{"compound": "In0.8125Al0.1875As0.5625P0.4375/Ga0.5In0.5Sb heterojunction, coherently strained to (001)-oriented Hg0.1875Cd0.8125S", "method": "ML-HSE06 + spin-orbit coupling", "remark": "this method failed a lab check", "hole barrier from the first layer into the second layer [eV]": -1.3}
{"compound": "GaN/Al0.9375In0.0625N heterojunction, coherently strained to (10−10)-oriented AlN", "method": "ML-HSE06 + spin-orbit coupling", "remark": "this method failed a lab check", "hole barrier from the first layer into the second layer [eV]": 0.8}
{"compound": "Ga0.875In0.125P/AlP0.9375As0.0625 heterojunction, coherently strained to (001)-oriented AlP", "method": "ML-HSE06 + spin-orbit coupling", "remark": "this method failed a lab check", "hole barrier from the first layer into the second layer [eV]": 0.6}
{"compound": "Ga0.125In0.875P/Al0.5625Ga0.4375As0.0625P0.9375 heterojunction, coherently strained to (001)-oriented GaAs", "method": "ML-HSE06 + spin-orbit coupling", "remark": "this method failed a lab check", "hole barrier from the first layer into the second layer [eV]": 0.3}
{"compound": "Al0.25Ga0.75As/GaAs0.1875P0.5Sb0.3125 on GaAs(110)", "method": "ML-HSE06 + spin-orbit coupling", "remark": "this method failed a lab check", "hole barrier from the first layer into the second layer [eV]": -0.4}
{"compound": "ZnTe0.3125Se0.6875/In0.625Al0.1875Ga0.1875P heterojunction, coherently strained to (001)-oriented GaAs", "method": "ML-HSE06 + spin-orbit coupling", "remark": "this method failed a lab check", "hole barrier from the first layer into the second layer [eV]": 0.2}
{"compound": "Al0.5Ga0.5As0.3125P0.6875/MgS heterojunction, coherently strained to (110)-oriented GaAs", "method": "ML-HSE06 + spin-orbit coupling", "remark": "this method failed a lab check", "hole barrier from the first layer into the second layer [eV]": 2.3}
{"compound": "AlP0.5625As0.4375/Ga0.5625Al0.4375As heterojunction, coherently strained to (001)-oriented GaAs", "method": "ML-HSE06 + spin-orbit coupling", "remark": "this method failed a lab check", "hole barrier from the first layer into the second layer [eV]": -0.5}
{"compound": "Ga0.5In0.5P/Si heterojunction, coherently strained to (110)-oriented GaAs", "method": "ML-HSE06 + spin-orbit coupling", "remark": "this method failed a lab check", "hole barrier from the first layer into the second layer [eV]": -0.3}
{"compound": "Ga0.625In0.375As/Ga0.25In0.75P heterojunction, coherently strained to (001)-oriented GaP", "method": "ML-HSE06 + spin-orbit coupling", "remark": "this method failed a lab check", "hole barrier from the first layer into the second layer [eV]": 0.6}
{"compound": "Ge0.875Si0.125/Ge heterojunction, coherently strained to (001)-oriented GaAs", "method": "ML-HSE06 + spin-orbit coupling", "remark": "this method failed a lab check", "hole barrier from the first layer into the second layer [eV]": -0.1}
{"compound": "In0.0625Al0.9375As0.4375Sb0.5625/In0.4375Ga0.5625As0.8125P0.125Sb0.0625 heterojunction, coherently strained to (110)-oriented InP", "method": "ML-HSE06 + spin-orbit coupling", "remark": "this method failed a lab check", "hole barrier from the first layer into the second layer [eV]": 0.1}
{"compound": "In0.5625Al0.4375As0.4375P0.5625/In0.375Ga0.625P on In0.4375Ga0.5625P(001)", "method": "ML-HSE06 + spin-orbit coupling", "remark": "this method failed a lab check", "hole barrier from the first layer into the second layer [eV]": 0.1}
{"compound": "GaSb/Al0.4375Ga0.5625As0.25Sb0.75 heterojunction, coherently strained to (001)-oriented InAs", "method": "ML-HSE06 + spin-orbit coupling", "remark": "this method failed a lab check", "hole barrier from the first layer into the second layer [eV]": 0.3}
{"compound": "Sn0.625Si0.375/Ge0.375Si0.625 heterojunction, coherently strained to (110)-oriented InP", "method": "ML-HSE06 + spin-orbit coupling", "remark": "this method failed a lab check", "hole barrier from the first layer into the second layer [eV]": 0.3}
{"compound": "In0.375Al0.4375Ga0.1875As0.3125Sb0.6875/Sn0.125Ge0.875 heterojunction, coherently strained to (001)-oriented InP", "method": "ML-HSE06 + spin-orbit coupling", "remark": "this method failed a lab check", "hole barrier from the first layer into the second layer [eV]": -0.2}
{"compound": "Ga0.25In0.75P/Ga0.625Al0.375As heterojunction, coherently strained to (001)-oriented GaAs", "method": "ML-HSE06 + spin-orbit coupling", "remark": "this method failed a lab check", "hole barrier from the first layer into the second layer [eV]": -0.2}
{"compound": "Ga0.5625In0.4375As/InP heterojunction, coherently strained to (110)-oriented In0.3125Ga0.6875As", "method": "ML-HSE06 + spin-orbit coupling", "remark": "this method failed a lab check", "hole barrier from the first layer into the second layer [eV]": 0.4}
{"compound": "Ga0.4375Al0.5625Sb/In0.375Al0.625As0.75Sb0.25 heterojunction, coherently strained to (001)-oriented In0.1875Al0.8125As", "method": "ML-HSE06 + spin-orbit coupling", "remark": "this method failed a lab check", "hole barrier from the first layer into the second layer [eV]": 0.7}
{"compound": "Si0.15625Ge0.84375/Si0.625Ge0.375 on Si0.75Ge0.25(001)", "method": "ML-HSE06 + spin-orbit coupling", "remark": "this method failed a lab check", "hole barrier from the first layer into the second layer [eV]": 0.5}
{"compound": "AlP0.375As0.625/Ga0.6875Al0.3125As heterojunction, coherently strained to (110)-oriented In0.125Al0.875As", "method": "ML-HSE06 + spin-orbit coupling", "remark": "this method failed a lab check", "hole barrier from the first layer into the second layer [eV]": -0.5}
{"compound": "AlP0.25Sb0.75/GaAs on InP(001)", "method": "ML-HSE06 + spin-orbit coupling", "remark": "this method failed a lab check", "hole barrier from the first layer into the second layer [eV]": 0.0}
{"compound": "GaSb0.6875As0.3125/Ga0.0625Al0.9375As heterojunction, coherently strained to (001)-oriented GaAs", "method": "ML-HSE06 + spin-orbit coupling", "remark": "this method failed a lab check", "hole barrier from the first layer into the second layer [eV]": 1.4}
{"compound": "InP0.25As0.75/Al0.1875Ga0.8125As0.25Sb0.75 heterojunction, coherently strained to (001)-oriented GaSb", "method": "ML-HSE06 + spin-orbit coupling", "remark": "this method failed a lab check", "hole barrier from the first layer into the second layer [eV]": -0.5}
{"compound": "In0.125Al0.875As0.9375Sb0.0625/InP heterojunction, coherently strained to (001)-oriented Al0.9375Ga0.0625As", "method": "ML-HSE06 + spin-orbit coupling", "remark": "this method failed a lab check", "hole barrier from the first layer into the second layer [eV]": 0.0}
{"compound": "Al0.6875Ga0.3125N/Al0.0625In0.9375N on GaN(0001)", "method": "ML-HSE06 + spin-orbit coupling", "remark": "this method failed a lab check", "hole barrier from the first layer into the second layer [eV]": -1.1}
{"compound": "GaP/Ge0.125Si0.875 heterojunction, coherently strained to (001)-oriented InP", "method": "ML-HSE06 + spin-orbit coupling", "remark": "this method failed a lab check", "hole barrier from the first layer into the second layer [eV]": -0.2}
{"compound": "In0.5625Al0.1875Ga0.25As/Ga0.6875In0.3125As heterojunction, coherently strained to (001)-oriented GaSb", "method": "ML-HSE06 + spin-orbit coupling", "remark": "this method failed a lab check", "hole barrier from the first layer into the second layer [eV]": -0.2}
{"compound": "Ge0.875Si0.125/Ga0.625Al0.375As heterojunction, coherently strained to (001)-oriented Si", "method": "ML-HSE06 + spin-orbit coupling", "remark": "this method failed a lab check", "hole barrier from the first layer into the second layer [eV]": 0.7}
{"compound": "Ga0.375Al0.625As/AlP0.3125As0.6875 heterojunction, coherently strained to (001)-oriented GaAs", "method": "ML-HSE06 + spin-orbit coupling", "remark": "this method failed a lab check", "hole barrier from the first layer into the second layer [eV]": 0.3}
{"compound": "Mg0.8125Zn0.1875S/MgS heterojunction, coherently strained to (110)-oriented In0.125Ga0.875As", "method": "ML-HSE06 + spin-orbit coupling", "remark": "this method failed a lab check", "hole barrier from the first layer into the second layer [eV]": 0.2}
{"compound": "Ga0.8125Al0.1875N/In0.125Al0.8125Ga0.0625N heterojunction, coherently strained to (0001)-oriented GaN", "method": "ML-HSE06 + spin-orbit coupling", "remark": "this method failed a lab check", "hole barrier from the first layer into the second layer [eV]": 0.3}